ML estimates for possibly hypothetical materials (not calculations).

We ran ML-r²SCAN on bismuth(III) phosphate (P21/c, no. 14) and found that its transverse sound velocity is 2.77 km s⁻¹. We ran ML-r²SCAN on MnCuGa2 (P21/m, no. 11) and found that its transverse sound velocity is 2.38 km s⁻¹. When ZnRhSr (P4/nmm, no. 129) is calculated with ML-r²SCAN, the transverse sound velocity is 1.97 km s⁻¹. When Bi5La4Sr3Ba3O11 (P-3m1, no. 164) is calculated with ML-r²SCAN, the transverse sound velocity is 2.14 km s⁻¹.